C18H20N2O6S2 in No. 5, (20-1)-oriented surface
functional: ML-r2SCAN+rVV10
ionization potential (IP): 5.4 eV

AgMnNbO5 in P21/c, (100) surface
functional: ML-r2SCAN+rVV10
ionization potential (IP): 5.8 eV

Al2In7Ir7O24 in No. 73, (001)-oriented surface
functional: ML-r²SCAN
ionization potential (IP): 4.7 eV

Y2ScZrN4H in No. 140, (100)-oriented surface
functional: ML-r²SCAN
ionization potential (IP): 3.9 eV

GaCl in No. 63, (010)-oriented surface
functional: ML-r²SCAN
ionization potential (IP): 5.0 eV

AgCdInS3 in No. 8, (010)-oriented surface
functional: ML-r2SCAN+rVV10
ionization potential (IP): 6.0 eV

RbGaTe2 in No. 140, (110)-oriented surface
functional: ML-r²SCAN
ionization potential (IP): 3.2 eV

AlGeS3 in No. 148, (0001)-oriented surface
functional: ML-r2SCAN+rVV10
ionization potential (IP): 6.5 eV

LiMg2SbP in No. 4, (001)-oriented surface
functional: ML-r²SCAN
ionization potential (IP): 4.0 eV

pyrochlore Sm2Ti2O7, (110)-oriented surface
functional: ML-r²SCAN
remark: 4f levels left out
ionization potential (IP): 5.9 eV

Cs2Cu2ZrI3Br3 in No. 11, (101)-oriented surface
functional: ML-r2SCAN+rVV10
ionization potential (IP): 3.9 eV

Rb2MoO2S2 in No. 15, (110)-oriented surface
functional: ML-r2SCAN+rVV10
ionization potential (IP): 5.1 eV